Compound, Space group, System, Theory, Remark, Acceptor ionization energy (0/-1) [eV]
Na2SnTe2S, R3c, Te vacancy, ML-DD-RSH-CAM, further charges may be stable, 1.94